Estimates for ideal, clean interfaces

P4/nmm LaCuOSe(102) on Fm-3m Ba2MgWO6(100) / ML-estimated r2SCAN+rVV10 / interface separation energy 1.3 J m-2
Re(0001) grown on Hf3Si2(100) / ML-estimated r2SCAN+rVV10 / interface separation energy 4.16 J m-2
Nb2B3(010) grown on SnO2(110) / ML-estimated r2SCAN+rVV10 (remark: this method failed a lab check: work of separation) / interface separation energy 3.16 J m-2
Fm-3m LiH(100) on Cmcm SnSe(010) / ML-estimated r2SCAN+rVV10 / interface separation energy 0.35 J m-2
TaB(010) grown on Al(111) / ML-estimated r2SCAN+rVV10 / interface separation energy 3.98 J m-2
Cmc21 MoP2(010) on P4/nmm LaOF(100) / ML-estimated r2SCAN+rVV10 (remark: this method failed a lab check: work of separation) / interface separation energy 0.53 J m-2
RbTmO2(10-14) grown on Bi2Sn2O7(110) / ML-estimated r2SCAN+rVV10 / interface separation energy 0.99 J m-2
ThTe(110) grown on Ag2BaS2(0001) / ML-estimated r2SCAN+rVV10 (remark: this method failed a lab check: work of separation) / interface separation energy 1.19 J m-2